Estimates from a network trained on simulations (not calculations)

At the ML-r2SCAN level, Pt₂CoHf₆ (Cm, #8) shows an rms Fermi velocity ⟨v_F²⟩^(1/2) of 2.1 ×10⁵ m/s.
At the ML-r2SCAN level, Sc₆GeSb₂Se₃ (C2/m, #12) shows a T_vis of a 10 nm film of 38 %.
At the ML-r2SCAN level, Hf₂GeTe₂ (R3̄m, #166) shows a longitudinal wave velocity of 2.9 km s⁻¹.
At the ML-r2SCAN+rVV10 with HSE06 band edges level, a film of cubic Mo₃Si(110) on orthorhombic GeS(001) (remark: this method failed a lab check) shows a Schottky barrier to the valence band of 0.7 eV.
At the ML-r2SCAN level, CrTaO₄ (C2/c, #15) shows a cohesive energy (E_coh) of 6.6 eV/atom.
At the ML-r2SCAN level, NiPd₃Y₂Ge₄ (P4̄m2, #115) shows an rms Fermi velocity ⟨v_F²⟩^(1/2) of 5.7 ×10⁵ m/s.
At the ML-r2SCAN+rVV10 level, Te₁₈H₃₃P₃O₅ (P1, #1) shows a minimum lattice contribution to the thermal conductivity of 0.41 W/(m·K).
According to ML-r2SCAN, Mo₂La₂O₇ (P1, #1) has an elastic constant C66 of 76 GPa.